Estimated by a model fitted to DFT

Crystal & Method & Remark & Work of separation [J/m²] \\
\hline
I4/mmm Na$_{2}$HgO$_{2}$ (110)/F$\bar{4}$3m zinc selenide (110) & estimated r²SCAN+rVV10 & - & 0.48 \\
Cmcm Nb$_{2}$B$_{3}$ (010)/I4/mmm hafnium dihydride (101) & estimated r²SCAN+rVV10 & - & 3.08 \\
Fd$\bar{3}$m LuRh$_{2}$ (100)/Immm Na$_{2}$PtO$_{2}$ (011) & estimated r²SCAN+rVV10 & this method failed a lab check: work of separation & 1.6 \\
Pm-3m PdCu3(100) on P4/mbm Nb3Si2(110) & estimated r²SCAN+rVV10 & - & 3.88 \\
Fm$\bar{3}$m nickel disilicide (110)/Im$\bar{3}$m iron (110) & estimated r²SCAN+rVV10 & - & 4.13 \\
I4/mcm pentatungsten trisilicide (100)/P3$_{1}$21 beryllium fluoride (10$\bar{1}$0) & estimated r²SCAN+rVV10 & this method failed a lab check: work of separation & 0.96 \\
Fm$\bar{3}$m zirconium carbide (100)/Fm$\bar{3}$m strontium sulfide (100) & estimated r²SCAN+rVV10 & this method failed a lab check: work of separation & 0.61 \\
P6/mmm ZrB2(11-20) on Cm ScAl3N4(010) [wurtzite (11-20)] & estimated r²SCAN+rVV10 & this method failed a lab check: work of separation & 2.57 \\
P6$_{3}$/mmc trititanium aluminide (10$\bar{1}$0)/P6$_{3}$/mmc thallium (10$\bar{1}$1) & estimated r²SCAN+rVV10 & - & 2.05 \\
Im$\bar{3}$m sodium (110)/Pnma strontium stannate (010) & estimated r²SCAN+rVV10 & this method failed a lab check: work of separation & 1.87 \\
Im-3m W(110) on P21/m Bi2In4S9(001) & estimated r²SCAN+rVV10 & this method failed a lab check: work of separation & 2.64 \\
Pm-3m YPd3(100) on P-3m1 Ba3MgNb2O9(01-11) & estimated r²SCAN+rVV10 & this method failed a lab check: work of separation & 2.46 \\
P$\bar{6}$2m palladium silicide (11$\bar{2}$1)/C2/c tin niobate (100) & estimated r²SCAN+rVV10 & this method failed a lab check: work of separation & 0.9 \\
P$\bar{4}$m2 InGaSb$_{2}$ (112) [zincblende (110)]/P$\bar{3}$m1 SrMg$_{2}$N$_{2}$ (0001) & estimated r²SCAN+rVV10 & - & 0.5 \\
I4/mmm molybdenum disilicide (101)/P2$_{1}$/c Pt$_{5}$Se$_{4}$ (001) & estimated r²SCAN+rVV10 & - & 1.79 \\
palladium (111) bonded to lithium phosphate (110) & estimated r²SCAN+rVV10 & this method failed a lab check: a work of adhesion's change between two substrates & 0.68 \\
Cd(0001) on YAlO3(001) (orthorhombic perovskite structure) & estimated r²SCAN+rVV10 & this method failed a lab check: a work of adhesion's change between two substrates & 0.63 \\
P4132 Ta3Al2C(100) on P42/mnm IrO2(110) & estimated r²SCAN+rVV10 & - & 4.48 \\
Im$\bar{3}$m tungsten (111)/Im$\bar{3}$m sodium (110) & estimated r²SCAN+rVV10 & - & 1.47 \\
Pm$\bar{3}$m ScPt (110)/Pm$\bar{3}$m lanthanum tristannide (110) & estimated r²SCAN+rVV10 & - & 2.05 \\
iridium (111) bonded to Al-terminated Nb$_{2}$AlC (0001) & estimated r²SCAN+rVV10 & this method has passed no lab check, and failed one on pairs that react & 5.15 \\
strontium (001) bonded to layered boron nitride-structured boron nitride (0001) & estimated r²SCAN+rVV10 & this method failed its lab check & 0.26 \\
R$\bar{3}$m PdCoO$_{2}$ (01$\bar{1}$2)/Pna2$_{1}$ bismuth indate (010) & estimated r²SCAN+rVV10 & this method failed a lab check: work of separation & 1.93 \\
Pm$\bar{3}$m Ba$_{3}$SnO (100)/Im$\bar{3}$m molybdenum (100) & estimated r²SCAN+rVV10 & - & 2.11 \\
P4/mmm FeNi (101)/P6$_{3}$/mmc vanadium phosphide (10$\bar{1}$0) & estimated r²SCAN+rVV10 & - & 3.52 \\
Pm$\bar{3}$n trimolybdenum silicide (110)/P4/mmm PdHg (101) & estimated r²SCAN+rVV10 & - & 3.06 \\
C2/c Cu$_{6}$Sn$_{5}$ (100)/Fm$\bar{3}$m sodium telluride (110) & estimated r²SCAN+rVV10 & this method failed a lab check: work of separation & 0.74 \\
Fm-3m Th(111) on I4/mmm In(101) & estimated r²SCAN+rVV10 & - & 2.04 \\
lanthanum (001) bonded to Li-terminated lithium aluminate (101) & estimated r²SCAN+rVV10 & this method failed a lab check: a work of adhesion's change between two substrates & 0.79 \\
Pm$\bar{3}$m HoMg (100)/R$\bar{3}$m Bi$_{2}$GeTe$_{4}$ (0001) & estimated r²SCAN+rVV10 & this method failed a lab check: work of separation & 2.31 \\
P4$_{2}$/mnm V$_{8}$N (100)/Pm$\bar{3}$m Pd$_{3}$Sn (100) & estimated r²SCAN+rVV10 & - & 4.92 \\
Pm$\bar{3}$n V$_{3}$Sb (110)/P$\bar{4}$m2 AlInP$_{2}$ (100) [zincblende (110)] & estimated r²SCAN+rVV10 & this method failed a lab check: work of separation & 3.71 \\